Within ML-r2SCAN, ordered Hf0.5Ti0.5N in R-3m, #166 is found to have an average linear thermal expansion coefficient at 300 K of 7 10⁻⁶/K.

Fe3GaN in P1 was studied in ML-r2SCAN, quasi-harmonic to first order, where its mean linear thermal expansion coefficient at 300 K from r2SCAN equals 12 10⁻⁶/K.

Within ML-r2SCAN+rVV10, Ac4InSi4SbS18 in P-3 is found to have an average linear thermal expansion coefficient at 300 K of 11 10⁻⁶/K.

Within ML-r2SCAN+rVV10, quasi-harmonic to first order, copper gallium disulfide in I-42d, #122 is found to have a mean linear thermal expansion coefficient at 300 K from r2SCAN of 9 10⁻⁶/K.